A fitted model's guesses for real and hypothetical materials (not simulated directly)

Calculations on rhombohedral Ca2HfWC4 [R3m, no. 160] with ML-r²SCAN yield a lowest bulk plasmon energy of 15.8 eV. Calculations on tetragonal ordered CoAl0.5In0.5 [P4/mmm, no. 123] with ML-r²SCAN yield a lowest bulk plasmon energy of 16.2 eV.